Predictions of a model fitted to DFT for possibly hypothetical materials (not calculations)

We ran ML-r2SCAN on glassy tin-germanium-tellurium-selenium (6 at.% Sn, 27 at.% Ge, 23 at.% Te and 44 at.% Se) (remark: a learned potential made the glass) and found that its static dielectric constant is 16.0.